Surrogate-model predictions

Q: What does ML-predicted r²SCAN+rVV10 give for Th(100)/LaTe(100)?
A: The work of separation per unit area is 1.22 J/m².